ML estimates for real and hypothetical materials (not simulated directly).

Compound	Symmetry	System	Theory	Remark	Result
orthorhombic AgTlTe	Pnma	Eu substituting for Ag, Δμ at the growth limit of lowest defect ΔHf	ML-r2SCAN+rVV10 with HSE06 band edges	further charges may be stable	formation energy ΔEf with the Fermi level at the center of the bandgap 1.37 eV
Zn2GeSnP4	I-4	Zn vacancy, in the growth that favours it most	ML-r2SCAN with HSE06 band edges	further charges may be stable	formation energy ΔEf with the Fermi level at the center of the bandgap 1.66 eV
cubic Zn₃CdSe₄	P4̄3m	Cr substituting for Zn, Δμ at the growth limit of lowest defect ΔHf	ML-r2SCAN with HSE06 band edges	further charges may be stable	formation energy ΔEf with the Fermi level at the center of the bandgap 0.78 eV
tetragonal barium calcium tungstate	I4/m	As substituting for W, Δμ at the growth limit of lowest defect ΔHf	ML-r2SCAN with HSE06 band edges	further charges may be stable	formation energy ΔEf with the Fermi level at the center of the bandgap 0.35 eV
PbZrMoO6	R3m	Nb on Zr's site, in the growth that favours it most	ML-r2SCAN with HSE06 band edges	further charges may be stable	formation energy ΔEf with the Fermi level at the center of the bandgap -0.06 eV
tetragonal ZnLi₂GeS₄	I4̄	Co substituting for Li, Δμ at the growth limit of lowest defect ΔHf	ML-r2SCAN with HSE06 band edges	further charges may be stable	formation energy ΔEf with the Fermi level at the center of the bandgap 0.58 eV
InSc3O6	P212121	Sn on In's site	an ML model of the study of a defect (r2SCAN, against HSE06's band edges, with one trapped carrier's self-interaction removed)	further charges may be stable	defect formation energy E_f (EF at midgap, most favorable chemical potentials) -0.52 eV
GaTaO4	Pnc2	Ni on Ga's site	an ML model of the study of a defect (r2SCAN, against HSE06's band edges)	further charges may be stable	defect formation energy E_f (EF at midgap, most favorable chemical potentials) 0.34 eV
olivine-type Mg₂GeSe₄	-	Cd at an interstitial site, Δμ at the growth limit of lowest defect ΔHf	ML-r2SCAN with HSE06 band edges	further charges may be stable	formation energy ΔEf with the Fermi level at the center of the bandgap 1.89 eV
CsSc2SbTe2	P-3m1	Sc on Sb's site, in the growth that favours it most	ML-r2SCAN+rVV10 with HSE06 band edges	further charges may be stable	formation energy ΔEf with the Fermi level at the center of the bandgap 1.92 eV
Ba2Zr7O16	R-3	Al on Zr's site, in the growth that favours it most	ML-r2SCAN with HSE06 band edges	further charges may be stable	formation energy ΔEf with the Fermi level at the center of the bandgap 0.87 eV
trigonal AlGeO₃	P3̄1m	vacant Al site, Δμ at the growth limit of lowest defect ΔHf	ML-r2SCAN with HSE06 band edges	further charges may be stable	formation energy ΔEf with the Fermi level at the center of the bandgap 6.73 eV
KHF2	I4/mcm	Cl on F's site, in the growth that favours it most	ML-r2SCAN with HSE06 band edges	further charges may be stable	formation energy ΔEf with the Fermi level at the center of the bandgap 1.03 eV
orthorhombic potassium triniobate	Cmcm	Br substituting for O, Δμ at the growth limit of lowest defect ΔHf	ML-r2SCAN with HSE06 band edges	further charges may be stable	formation energy ΔEf with the Fermi level at the center of the bandgap 0.11 eV
Mg2SiS4	Pnma	Si on S's site, in the growth that favours it most	ML-r2SCAN with HSE06 band edges	further charges may be stable	formation energy ΔEf with the Fermi level at the center of the bandgap 3.58 eV
tetragonal copper cadmium germanium selenide	I4̄2m	H at an interstitial site	an ML model of the study of a defect (r2SCAN, against HSE06's band edges)	further charges may be stable	defect formation energy E_f (EF at midgap, most favorable chemical potentials) 1.53 eV
monoclinic NiGa₂Sc₂Te₂Se₅	P2₁	Sc-on-Se antisite, Δμ at the growth limit of lowest defect ΔHf	ML-r2SCAN+rVV10 with HSE06 band edges	further charges may be stable	formation energy ΔEf with the Fermi level at the center of the bandgap 3.44 eV
orthorhombic Sc₂CaTe₄	Pnma	Ca-on-Sc antisite, Δμ at the growth limit of lowest defect ΔHf	ML-r2SCAN with HSE06 band edges	further charges may be stable	formation energy ΔEf with the Fermi level at the center of the bandgap 0.10 eV
tetragonal YCuS₂	I4̄2d	S-on-Y antisite, Δμ at the growth limit of lowest defect ΔHf	ML-r2SCAN with HSE06 band edges	further charges may be stable	formation energy ΔEf with the Fermi level at the center of the bandgap 1.43 eV
monoclinic ZnMg₂Te₃	Cc	H at an interstitial site, Δμ at the growth limit of lowest defect ΔHf	ML-r2SCAN+rVV10 with HSE06 band edges	further charges may be stable	formation energy ΔEf with the Fermi level at the center of the bandgap 1.82 eV
Ge3Se7	Cc	Se vacancy, in the growth that favours it most	ML-r2SCAN with HSE06 band edges	further charges may be stable	formation energy ΔEf with the Fermi level at the center of the bandgap 0.81 eV
tetragonal Hf₃GeO₈	I4̄2m	Ge-on-Hf antisite, Δμ at the growth limit of lowest defect ΔHf	ML-r2SCAN with HSE06 band edges	further charges may be stable	formation energy ΔEf with the Fermi level at the center of the bandgap 0.66 eV
In4As3P	P-43m	interstitial B	an ML model of the study of a defect (r2SCAN+rVV10, against HSE06's band edges)	further charges may be stable	defect formation energy E_f (EF at midgap, most favorable chemical potentials) 3.85 eV